Surrogate-model predictions

P63/mmc Ti3AlC2(0001) on P-31m Ta2N(0001); estimated r2SCAN+rVV10; work per unit area to separate the interface into two free surfaces: 6.16 J/m²
MnGa(001) (P4/mmm) on scandium fluoride (110) (Pm-3m); estimated r2SCAN+rVV10 (remark: this method failed a lab check: work of separation); work per unit area to separate the interface into two free surfaces: 0.75 J/m²